Learned estimates of DFT results for materials that may not exist

Q: What does ML-r²SCAN+rVV10 give for Ti7W(CO3)16 in No. 14?
A: The enthalpy of formation is -1.94 eV/atom.

Q: What does ML-DFT (r2SCAN) give for ZnMnC in No. 189?
A: The enthalpy of formation is 0.12 eV/atom.

Q: What does ML-DFT (r2SCAN) give for Mg15In in P-6m2?
A: The enthalpy of formation is -0.01 eV/atom.

Task: estimate the ML-DFT (r2SCAN) result for EuZr(AsO3)2 in Pm.
Answer: enthalpy of formation -2.43 eV/atom

Q: What does ML-DFT (r2SCAN) give for Ti3W2B4 in No. 14?
A: The enthalpy of formation is -0.81 eV/atom.

Q: What does ML-DFT (r2SCAN) give for Nd2Cr3Co14 in R-3m?
A: The enthalpy of formation is 0.07 eV/atom.

Q: What does ML-r²SCANh give for IrMg2Bi2 in No. 164?
A: The enthalpy of formation is -0.15 eV/atom.

Q: What does ML-DFT (r2SCAN) give for HfCa2Pd3Pt6 in No. 62?
A: The enthalpy of formation is -0.84 eV/atom.

Task: estimate the ML-DFT (r2SCAN) result for UZr2C3 in No. 12.
Answer: enthalpy of formation -0.77 eV/atom

Task: estimate the ML-DFT (r2SCAN) result for TiTa2Cr in No. 123.
Answer: enthalpy of formation 0.09 eV/atom

Task: estimate the ML-DFT (r2SCAN) result for Th3O4 in No. 2.
Answer: enthalpy of formation -3.33 eV/atom

Q: What does ML-DFT (r2SCAN) give for Pd4NbBi4 in No. 15?
A: The enthalpy of formation is -0.22 eV/atom.

Task: estimate the ML-r²SCAN+rVV10 result for TlGeSe3 in P-1.
Answer: enthalpy of formation -0.35 eV/atom

Task: estimate the ML-DFT (r2SCAN) result for Ti2NiP2 in C2/m.
Answer: enthalpy of formation -1.12 eV/atom

Task: estimate the ML-r²SCAN+rVV10 result for RbY2PTe2 in No. 164.
Answer: enthalpy of formation -1.68 eV/atom

Task: estimate the ML-DFT (r2SCAN) result for Ti3Te4O2 in No. 166.
Answer: enthalpy of formation -1.56 eV/atom